Estimates, from a fitted model

For each compound: ML-estimated band-gap energy [electronvolts]; ML-estimated thermal conductivity k [W m⁻¹ K⁻¹]; ML-estimated energy of formation [eV/atom]
Ba₀.₁Pb₀.₉F₂ 5.54, 0.84, -2.5
Y₂CdTe₄ 1.19, 1.37, -1.3
CuCo(CS)₄ 2.17, 4.15, 0.12
In₀.₆₂Ga₀.₃₈P 1.81, 14.2, -0.41
triclinic LiAl(BrO₃)₄ (P-1, No. 2) 5.26, 1.57, -0.57
BiGa₂S₄ 1.88, 1.51, -0.73
CoTiSe₃ 0.21, 2.21, -0.9
orthorhombic GePbS₂ (Pnma, No. 62) 1.32, 0.82, -0.47